# Machine-learning estimates (not simulated directly)

GaAlGe2TeSe(11-20) slab (space group R3m, no. 160), from the bulk band edges / ML-HSE06 / ionisation energy: 5.00 eV
Ca2NBr (calcium nitride bromide) (space group R-3m, no. 166), (10-11) slab, from the bulk band edges / ML-r²SCAN / ionisation energy: 4.44 eV
B22C7(011) slab (space group P1, no. 1), from the bulk band edges / ML-r²SCAN / ionisation energy: 5.76 eV
Ba3Si2Sb4(001) slab (space group C2/c, no. 15), from the bulk band edges / ML-HSE06 / ionisation energy: 4.02 eV